Estimates, from a fitted model

# ML-estimated band gap [eV]; ML-estimated formation enthalpy [eV/at.]
Al0.64In0.13Ti0.0115Ga0.2185N = 4.1 -1.21
MgSi4N6 = 5.5 -1.29
NaGaGe3S0.01Se7.99 = 2.4 -0.56
SnS1.8Se0.2 = 1.9 -0.52
Zr(PO4)2 = 6.0 -2.87
Cu2B6ZnGeS13 = 2.3 -0.58
In2TeSe4 = 1.6 -0.45
Cu2GeSe1.5S1.5 (Imm2) = 1.3 -0.33